ML-DFT-r2SCAN predicts that strontium beryllium arsenide (SrBe<sub>2</sub>As<sub>2</sub>) (#156) has a predicted least direct gap of 1.7 eV.
ML-DFT-r2SCAN predicts that CsMn2V2O7Cl (Pma2) has a predicted least direct gap of 1.7 eV.
ML-r2SCAN+rVV10 predicts that Ni<sub>2</sub>Se<sub>2</sub>O<sub>4</sub> (#17) has a predicted least direct gap of 1.3 eV.
ML-DFT-r2SCAN predicts that zinc beryllium sulfide (Zn<sub>2</sub>Be<sub>7</sub>S<sub>8</sub>) (#115) has a predicted least direct gap of 2.2 eV.
ML-DFT-r2SCAN predicts that CsAlCu3BiO5 (P-4) has a predicted least direct gap of 1.4 eV.
ML-DFT-HSE06 gives ordered PdZr<sub>0.6</sub>Ti<sub>0.4</sub>O<sub>3</sub> (#8) a predicted least direct gap of 2.2 eV.
ML-r2SCAN+U predicts that copper aluminum oxide (Cu<sub>3</sub>Al<sub>2</sub>O<sub>6</sub>) (#12) has a predicted least direct gap of 1.6 eV.
ML-DFT-HSE06 predicts that NpBr3 (Cmcm) has a predicted least direct gap of 3.1 eV.
ML-DFT-HSE06 gives Tl2Ca4O6(CO3) (Cm) a predicted least direct gap of 3.0 eV.
ML-DFT-HSE06 predicts that CdZn3S4 (R3m) has a predicted least direct gap of 2.7 eV.
ML-GW (G0W0 from r2SCAN) predicts that bismuth calcium telluride (Bi<sub>2</sub>CaTe<sub>4</sub>) (#166) has a predicted least direct gap of 1.3 eV.
ML-DFT-HSE06 predicts that magnesium scandium tin oxide (MgSc<sub>2</sub>SnO<sub>6</sub>) (#148) has a predicted least direct gap of 5.9 eV.
ML-DFT-HSE06 predicts that La<sub>2</sub>SiHg<sub>5</sub>At<sub>4</sub> (#199) has a predicted least direct gap of 1.3 eV.
ML-DFT-HSE06 predicts that monoclinic Li₅ErO₄ (P2/c) (remark: 4f levels left out) has a predicted least direct gap of 6.4 eV.
ML-DFT-HSE06 gives Mg<sub>2</sub>CaTeO<sub>6</sub> (#146) a predicted least direct gap of 5.2 eV.
ML-r2SCAN+rVV10 gives potassium bismuth tin bromide (KBiSnBr<sub>6</sub>) (#8) a predicted least direct gap of 2.4 eV.
ML-DFT-HSE06 predicts that V<sub>8</sub>Mg<sub>7</sub>CaLi<sub>8</sub>O<sub>32</sub> (#148) has a predicted least direct gap of 5.1 eV.
ML-r2SCAN+rVV10 predicts that AgNaSn2Br6 (R3) has a predicted least direct gap of 2.9 eV.
ML-DFT-HSE06 gives NaSbI<sub>4</sub> (#13) a predicted least direct gap of 2.6 eV.
ML-DFT-r2SCAN predicts that HgRb<sub>2</sub>GeO<sub>4</sub> (#31) has a predicted least direct gap of 2.1 eV.
ML-r2SCAN+rVV10 predicts that TlCa<sub>4</sub>Rb<sub>2</sub>KCl<sub>14</sub> (#1) has a predicted least direct gap of 2.7 eV.
ML-DFT-PBEsol predicts that lithium oxide (Li<sub>2</sub>O<sub>2</sub>) (#189) has a predicted least direct gap of 2.5 eV.
ML-DFT-r2SCAN gives CuGaZnAlNa<sub>3</sub>F<sub>12</sub> (#12) a predicted least direct gap of 1.7 eV.
ML-DFT-HSE06 predicts that RbMgRhF6 (Imma) has a predicted least direct gap of 3.7 eV.
ML-DFT-HSE06 gives yttrium copper sulfide (Y<sub>3</sub>CuS<sub>5</sub>) (#193) a predicted least direct gap of 1.9 eV.
ML-r2SCAN+U+rVV10 predicts that manganese tin fluoride (MnSn<sub>2</sub>F<sub>12</sub>) (#3) has a predicted least direct gap of 2.6 eV.
ML-r2SCAN+rVV10 gives C<sub>8</sub>H<sub>7</sub>SrNTe<sub>5</sub> (#2) a predicted least direct gap of 0.9 eV.
ML-DFT-HSE06 gives Zn<sub>6</sub>BiIO<sub>8</sub>F<sub>8</sub> (#10) a predicted least direct gap of 2.2 eV.
ML-r2SCAN+rVV10 gives C14H12FeN2O4S (P-1) a predicted least direct gap of 2.3 eV.
ML-DFT-r2SCAN gives Ga<sub>4</sub>CO<sub>4</sub> (#36) a predicted least direct gap of 3.0 eV.
ML-r2SCAN+rVV10 predicts that HoCa<sub>2</sub>Br<sub>2</sub>F<sub>5</sub> (#12) (remark: 4f levels left out) has a predicted least direct gap of 5.4 eV.
ML-DFT-r2SCAN gives sodium molybdenum oxide (NaMoO<sub>4</sub>) (#13) a predicted least direct gap of 2.6 eV.